Learned estimates of DFT results (not calculations):

Fm-3m BaO(100) on Pnma SrCaSi(100), fit 2 by ML-r²SCAN+rVV10 (remark: this method failed a lab check) → work of separation 0.70 J/m²
half-Heusler YNiSb(110) on top of tetragonal LaCuOS(102) by ML-r²SCAN+rVV10 with HSE06 band edges → valence offset (film less substrate) 1.28 eV
a-Se89Ge11 by ML-r²SCAN+D3 (remark: a learned potential made the glass) → predicted gap without tail states 1.70 eV
P21/c Pb2O3(10-1) on I41/a BaMoO4(001) by ML-r²SCAN+rVV10 with HSE06 band edges → valence offset (film less substrate) 1.55 eV
AlGaAs2(110) with a Zr2Ni overlayer by ML-r²SCAN → interface energy -0.21 J/m²
InTi4Y (P6_3mc) by ML-r²SCAN → shear modulus 44.3 GPa
Fdd2 Sr3P4(100) on Fm-3m NiO(100) by ML-r²SCAN+rVV10 with HSE06 band edges → valence offset (film less substrate) 1.36 eV
Nb3B2 (P4/mbm), (100) surface by ML-PBEsol → work function 3.87 eV
ScAlO3 (C2/c), (110) surface by ML-r²SCAN → surface energy 1.32 J/m²
rhombohedral CdCl2(0001) on top of orthorhombic Ba3P4(010) by ML-r²SCAN+rVV10 with HSE06 band edges → valence offset (film less substrate) -4.34 eV
SrSn0.25Zr0.75O3–BaZrO3 heterointerface, pseudomorphic on BaSnO3(001) by an ML model of a dielectric-dependent hybrid+SOC (remark: this method failed a lab check) → electron barrier from the first layer into the second -0.79 eV
ScNi2Pt (P4/mmm), (221) surface by ML-r²SCAN → work function 4.08 eV
rhombohedral RbSmSe2(11-20) on top of cubic ZnSe(110), coincidence cell 2 by ML-r²SCAN+rVV10 with HSE06 band edges (remark: 4f levels left out) → valence offset (film less substrate) 0.11 eV
Ca3V2O7 (P21), O migration by the vacancy mechanism, charge: -2, path: the easiest by ML-r²SCAN+rVV10 on a learned potential's paths → migration barrier 0.53 eV
Sc2La2Si2C (C2/m), (20-1) face by ML-r²SCAN → work function 2.78 eV
Cu4Pd (P4_2/m), (130) face by ML-r²SCAN → work function 4.71 eV
Ga3Al (Cm), (11-1) surface by ML-RPBE → adsorption energy of O by RPBE -0.71 eV
hexagonal La(0001)/rhombohedral Ba3Nb2O8(01-15) by ML-r²SCAN+rVV10 (remark: this method failed a lab check) → work of separation 1.21 J/m²
BaSrFeWO6 (C2) by ML-r²SCAN+U → predicted band gap 1.73 eV
Cs3Sr2U3V4Cl24 (P312) by ML-r²SCAN+U → hole mass 45 m_e
tin (Sn) (Pm-3n), single silicon impurity atom by ML-r²SCAN → heat of solution from its element 0.73 eV
Sn4Y3La2 (P2_1/c) by ML-r²SCAN → formation energy -0.95 eV per atom
Ti3MoN5 (C2/m), (31-2) surface by ML-r²SCAN → work function 3.43 eV
Sc3Zn4Ga5NiAg2 (R3m) by ML-r²SCAN → plasma frequency 4.15 eV
PdMgSeO6 (Pnc2) by ML-r²SCAN → electronic permittivity by r2SCAN 7.22
MoCu2O4 (Fddd), point defect H_i by ML-DD-RSH-CAM (remark: further charges may be stable) → transition level above valence band (+1/0) 1.45 eV
AgMg4Ba (Pmma), (100) face by ML-r²SCAN → work function 3.06 eV
β-Ga0.5Al1.5O3–β-Ga2O3 heterointerface, pseudomorphic on β-Al0.5Ga1.5O3(001) by an ML model of a dielectric-dependent hybrid+SOC (remark: this method failed a lab check) → hole barrier from the first layer into the second -0.27 eV
Sc4Rh5Cu (P-6) by ML-r²SCAN, from the Fermi surface → mean plasma frequency 3.84 eV
Na4PbO4 (P-1), interstitial Fe, in the growth that favours it most by ML-r²SCAN with HSE06 band edges (remark: further charges may be stable) → formation energy with Fermi level in mid gap 1.05 eV
CdHg2MgTe4 (I-42m), point defect F_Te by ML-HSE06 (remark: further charges may be stable) → transition level above valence band (+1/0) 1.04 eV
In0.25Al0.5625Ga0.1875Sb–InSb0.5P0.5 heterointerface, pseudomorphic on InP0.5Sb0.5(110) by ML-HSE06+SOC (remark: this method failed a lab check) → electron barrier from the first layer into the second -0.88 eV